formula	symmetry	method	result
LiYS2	R-3m	ML-r²SCAN	ion-clamped dielectric constant 5.28
Be3Zr5Ca2N10	#122	ML-HSE06	ion-clamped dielectric constant 7.21
RbBaAs	P4/nmm	ML-r²SCAN	high-frequency dielectric constant ε_∞ (r2SCAN) 5.88
Al3Be12Te8As3Se4	#7	ML-r²SCAN	high-frequency dielectric constant ε_∞ (r2SCAN) 6.72
YLa2SbO7	#74	ML-HSE06	ion-clamped dielectric constant 3.85
CdAgScAs2	#11	ML-r²SCAN	high-frequency dielectric constant ε_∞ (r2SCAN) 17.3
GaNa3Se3	#14	ML-r²SCAN	high-frequency dielectric constant ε_∞ (r2SCAN) 4.26
LaPS3	P21	ML-r²SCAN	ion-clamped dielectric constant 6.19
NbCrGaO7	#29	ML-r²SCAN	high-frequency dielectric constant ε_∞ (r2SCAN) 4.31
Zn7Ca2F18	#2	ML-r²SCAN	high-frequency dielectric constant ε_∞ (r2SCAN) 2.33
Ga5As3Te3	Pc	ML-r2SCANh	ion-clamped dielectric constant 10.1
NaGeNbO5	#14	ML-HSE06	ion-clamped dielectric constant 3.51